Machine-learning estimates, not calculations

## Zn(0001) bonded to V2C(111)
ML-predicted r2SCAN+rVV10 results
remark: this method has passed no lab check, and failed one on pairs that react
work of separation W_sep: 2.69 J/m2

## Ni2Ge(100)/hexagonal CdSe(11-20) junction
ML-predicted r2SCAN+rVV10 results
remark: this method failed a lab check: work of separation
work of separation W_sep: 1.1 J/m2

## Ni(100)/PdHg(101) junction
ML-predicted r2SCAN+rVV10 results
work of separation W_sep: 3.28 J/m2

## YB6(111)/LaSn3(111) junction
ML-predicted r2SCAN+rVV10 results
work of separation W_sep: 1.15 J/m2

## NbPd3(101)/CaMg2Bi2(10-11) junction
ML-predicted r2SCAN+rVV10 results
remark: this method failed a lab check: work of separation
work of separation W_sep: 1.97 J/m2

## Ho(0001)/KYS2(10-14) junction
ML-predicted r2SCAN+rVV10 results
remark: this method failed a lab check: work of separation
work of separation W_sep: 1.01 J/m2

## P63/mmc NbSe2(0001) on F-43m AlSb(111)B
ML-predicted r2SCAN+rVV10 results
remark: this method failed a lab check: work of separation
work of separation W_sep: 0.5 J/m2

## MgPd(100)/LaOBr(001) junction
ML-predicted r2SCAN+rVV10 results
remark: this method failed a lab check: work of separation
work of separation W_sep: 0.52 J/m2

## TaN(10-10) (P-6m2)/NbP(001) junction
ML-predicted r2SCAN+rVV10 results
work of separation W_sep: 3.73 J/m2

## P63/mmc Mo2GaC(0001) on R-3m NaLuS2(0001)
ML-predicted r2SCAN+rVV10 results
remark: this method failed a lab check: work of separation
work of separation W_sep: 0.49 J/m2

## MnIr(110)/La2O2Te(101) junction
ML-predicted r2SCAN+rVV10 results
remark: this method failed a lab check: work of separation
work of separation W_sep: 1.28 J/m2

## Fm-3m NbN(100) on P42/mnm IrO2(100)
ML-predicted r2SCAN+rVV10 results
work of separation W_sep: 3.93 J/m2

## Sn(110)/MoSi2(001) junction
ML-predicted r2SCAN+rVV10 results
work of separation W_sep: 1.58 J/m2

## Al(001) on TiO2(001) (anatase structure)
ML-predicted r2SCAN+rVV10 results
remark: this method failed a lab check: a work of adhesion's change between two substrates
work of separation W_sep: 1.17 J/m2

## Ti(0001) bonded to TaN-terminated ε-TaN-structured TaN(11−21)
ML-predicted r2SCAN+rVV10 results
remark: this method has passed no lab check, and failed one on pairs that react
work of separation W_sep: 4.34 J/m2

## F-43m InSb(110) on I41/amd ThSiO4(100)
ML-predicted r2SCAN+rVV10 results
work of separation W_sep: 0.73 J/m2

## V(110) bonded to ZnTiO3(10−14)
ML-predicted r2SCAN+rVV10 results
remark: this method failed a lab check: a work of adhesion's change between two substrates
work of separation W_sep: 3.18 J/m2

## ZrTe(11-20)/KO(111) junction
ML-predicted r2SCAN+rVV10 results
remark: this method failed a lab check: work of separation
work of separation W_sep: 0.3 J/m2

## AuSn(10-10)/InPO4(010) junction
ML-predicted r2SCAN+rVV10 results
remark: this method failed a lab check: work of separation
work of separation W_sep: 0.85 J/m2

## YZn(110)/fcc Co(110) junction
ML-predicted r2SCAN+rVV10 results
work of separation W_sep: 3.66 J/m2

## RuAl(110)/YSe(100) junction
ML-predicted r2SCAN+rVV10 results
work of separation W_sep: 2.16 J/m2

## YPt2(111)/Au(100) junction
ML-predicted r2SCAN+rVV10 results
work of separation W_sep: 3.32 J/m2

## Ir3Ge7(110)/Cr2AlC(0001) junction
ML-predicted r2SCAN+rVV10 results
work of separation W_sep: 4 J/m2

## V3B2(110)/LaSF(101) junction
ML-predicted r2SCAN+rVV10 results
remark: this method failed a lab check: work of separation
work of separation W_sep: 2.09 J/m2

## Pm-3m TiRu(100) on Fdd2 Ba3P4(100)
ML-predicted r2SCAN+rVV10 results
remark: this method failed a lab check: work of separation
work of separation W_sep: 3.09 J/m2

## I4/mmm ZrAl3(001) on Pnma NiGe(011)
ML-predicted r2SCAN+rVV10 results
work of separation W_sep: 2.5 J/m2

## TiSi(001)/Cr3C(001) junction
ML-predicted r2SCAN+rVV10 results
work of separation W_sep: 4.51 J/m2

## Ag(111) bonded to NiGe(210)
ML-predicted r2SCAN+rVV10 results
remark: this method has passed no lab check, and failed one on pairs that react
work of separation W_sep: 1.88 J/m2

## P63/mmc Mg(0001) on I4/mmm TiAl3(001)
ML-predicted r2SCAN+rVV10 results
work of separation W_sep: 2.21 J/m2

## ScPt(110)/Cu3TaTe4(110) junction
ML-predicted r2SCAN+rVV10 results
remark: this method failed a lab check: work of separation
work of separation W_sep: 1.22 J/m2

## Zr5Te4(100)/CuInS2(110) junction
ML-predicted r2SCAN+rVV10 results
remark: this method failed a lab check: work of separation
work of separation W_sep: 1.05 J/m2

## ZrGe2(010)/BeS(100) junction
ML-predicted r2SCAN+rVV10 results
remark: this method failed a lab check: work of separation
work of separation W_sep: 1.35 J/m2